{"formula": "amorphous Hf64Pt29Al7 oxide", "xc": "ML-r²SCAN+rVV10", "remark": "a learned potential made the glass", "formation energy [eV per atom]": -3.0}
{"formula": "Fm-3m Ag(100) on R-3m SnSb2Te4(0001)", "xc": "ML-r²SCAN+rVV10 with HSE06 band edges", "remark": "this method failed a lab check", "Schottky barrier Φ_n [eV]": -0.2}